Formula & Symmetry & Case & Functional & Remark & Result \\
\hline
BiZn₂Hf₈Sb & Cmce, orthorhombic & - & ML-r2SCAN meta-GGA & - & universal anisotropy factor AU 0.64 \\
ZnAu₈Fe₂ & C2/m, monoclinic & - & ML-r2SCAN meta-GGA & - & plasmonic FOM (−Re ε/Im ε) at 633 nm 0.66 \\
In₂Ag₃Mg₂ & R3m, rhombohedral & - & ML-r2SCAN meta-GGA & - & unscreened intraband plasma energy 6.96 eV \\
PtCuCo₂Cl₆F₃ & R3̄, rhombohedral & T/K = 300 & ML-r²SCAN+U & - & percentage contribution of tunneling to thermal conductivity 12.3 \\
AlSeO₄F & C2/c, monoclinic & - & ML-r²SCAN+U & - & hydrostatic pressure coefficient of the energy gap 59 meV/GPa \\
Ca₇Mn₅Se₈ & Pm, monoclinic & - & ML-r2SCAN meta-GGA & - & abs(P(EF)) 1.3 % \\
Au₃Zr₂Fe & P4/mmm, tetragonal & - & ML-r2SCAN meta-GGA & - & K/G 3.38 \\
P4/mmm CuAu(001) on P63/mmc Mg(0001) & - & - & ML-r²SCAN+rVV10 & - & work function difference (CuAu minus Mg) 0.67 eV \\
TaO₃H & P1, triclinic & - & ML-HSE06 hybrid DFT & - & real part of the refractive index 2.00 \\
Pt₃CoGaAlCa₈ & P3̄m1, trigonal & - & ML-r2SCAN meta-GGA & - & reflectance at the dip minimum 42.4 % \\
TiPt3 on α-Ga2O3(0001) & - & - & ML-r²SCAN with HSE06 band edges & this method failed a lab check & Schottky barrier Φp 3.91 eV \\
LiCoSeO₄Bi & P1̄, triclinic & - & ML-r²SCAN+U shifted to the HSE06 gap & - & absorption coefficient at 589 nm from direct transitions 0.0 per μm \\
Pt₂TlSrSi₂ & P3̄m1, trigonal & - & ML-r2SCAN meta-GGA & probably metallic, and in good metals electrons carry most of the heat & minimal lattice thermal conductivity (k_min) 0.525 W m-1 K-1 \\
Sr₅RaTe₆ & C2/m, monoclinic & - & ML-HSE06 hybrid DFT & - & predicted band gap including spin-orbit coupling 2.21 eV \\
Zr₂AgS₄ & P2₁/m, monoclinic & - & ML-r2SCAN meta-GGA & - & reflectance (λ = 650 nm) 25.0 % \\
SrIr2SiAs & I4mm & - & ML-r2SCAN meta-GGA & - & elastic modulus c11 240 GPa \\